According to ML-r2SCAN meta-GGA, Ni6Au2C in Fm-3m has a bulk modulus B_0 of 210 GPa.

At the ML-r2SCAN+U level, LiCrTiO4 (lithium chromium titanium oxide) in P4122 shows a bulk modulus B_0 of 142 GPa.

At the ML-r2SCAN+rVV10 level, RuCd3Zn4Sn8Sb16 in I-4 shows a bulk modulus B_0 of 49.0 GPa.

At the ML-r2SCAN meta-GGA level, Zr4CuGe (zirconium copper germanide) in P4/mcc shows a bulk modulus B_0 of 119 GPa.

According to ML-r2SCAN meta-GGA, Zr5Zn3 intermetallic in P4/mmm has a bulk modulus B_0 of 106 GPa.

According to ML-r2SCAN meta-GGA, Sc4IrAl3 intermetallic in P4/mmm has a bulk modulus B_0 of 96 GPa.

According to ML-r2SCAN meta-GGA, ordered Mg0.6Zn0.4O in C2/m has a bulk modulus B_0 of 176 GPa.

At the ML-r2SCAN meta-GGA level, SrHfS3 (strontium hafnium sulfide) in R32 shows a bulk modulus B_0 of 66 GPa.